formula & space group & method & hole mass [m_e] \\
\hline
C26H18Br6N2O2 & P-1 & ML-r2SCAN+rVV10 & 5.8 \\
CdAgRhF6 & P-31c & ML-r2SCAN & 7.1 \\
AcMoO3 & Imma & ML-r2SCAN+U & 2.81 \\
Mg2Al2O5 & C2/m & ML-r2SCAN & 2.55 \\
Rb2KCo(CN)6 & P1 & ML-r2SCAN & 18.5 \\
KInOsI8 & R3 & ML-r2SCAN+rVV10 & 3.4 \\
C5H6Nb2OSe & P21/c & ML-r2SCAN+rVV10 & 3.4 \\
C17H18P2OS & P-1 & ML-r2SCAN+rVV10 & 9.8 \\
BaCaAs2O7 & P-1 & ML-r2SCAN & 10.9 \\
MgCo2Al6O12 & I41/amd & ML-r2SCAN+U & 6.5 \\
S19F14ClN & P-1 & ML-r2SCAN+rVV10 & 8.8 \\
ScGa2AlO6 & C2/c & ML-r2SCAN & 2.41 \\
K2CeCl2F4 & Fmmm & ML-r2SCAN+U & 3.8 \\
As4O7 & P-1 & ML-r2SCAN & 2.73 \\
Rb2Li2Cu2SeS2 & I-4m2 & ML-r2SCAN & 1.15 \\
Al(SO3)F & P21/c & ML-r2SCAN+U & 4.0 \\
Se8Br13Cl2N3O3S & P21 & ML-r2SCAN+rVV10 & 6.2 \\
NaNpO2(OH)2 & P212121 & ML-r2SCAN & 14.6 \\
RbLiHo4PuS9 & P-1 & ML-r2SCAN & 2.22 \\
Ba3SbBO3 & P63/mmc & ML-r2SCAN & 0.83 \\
KEu(SO4)2 & P21/c & ML-r2SCAN & 14.7 \\
K3BiCl6 & P42/m & ML-r2SCAN+rVV10 & 5.5 \\
ordered RbI0.2Br0.8 & C2/m & ML-r2SCAN+rVV10 & 3.00 \\
Zn2FeCo3O8 & R-3m & ML-r2SCAN+U & 4.2 \\